Machine-learning estimates, not calculations

{"formula": "orthorhombic HfTe5(010)/hexagonal TaS2(0001) junction", "xc": "ML-estimated r2SCAN+rVV10", "work of separation (WoS) [J/m^2]": 0.27}
{"formula": "tetragonal Ga2Te5(121)/tetragonal Cu2CdGeSe4(001) junction", "xc": "ML-estimated r2SCAN+rVV10", "work of separation (WoS) [J/m^2]": 0.37}
{"formula": "hexagonal Cr2AlC(0001)/pyrochlore Gd2Ti2O7(100) junction", "xc": "ML-estimated r2SCAN+rVV10", "remark": "this method failed a lab check: work of separation", "work of separation (WoS) [J/m^2]": 1.82}
{"formula": "Fd-3m Si(100) on P63/mmc MoS2(0001)", "xc": "ML-estimated r2SCAN+rVV10", "work of separation (WoS) [J/m^2]": 0.68}
{"formula": "rhombohedral PdCoO2(01-15)/hexagonal Ta2GaC(0001) junction", "xc": "ML-estimated r2SCAN+rVV10", "work of separation (WoS) [J/m^2]": 4.51}
{"formula": "Fm-3m Cu(111) on R-3m TlErS2(0001)", "xc": "ML-estimated r2SCAN+rVV10", "remark": "this method failed a lab check: work of separation", "work of separation (WoS) [J/m^2]": 0.65}
{"formula": "hexagonal NbAu2(10-10)/fcc Au(111) junction", "xc": "ML-estimated r2SCAN+rVV10", "work of separation (WoS) [J/m^2]": 3.81}
{"formula": "CaCu5-type YCo5(0001)/cubic Ca(111) junction", "xc": "ML-estimated r2SCAN+rVV10", "work of separation (WoS) [J/m^2]": 2.73}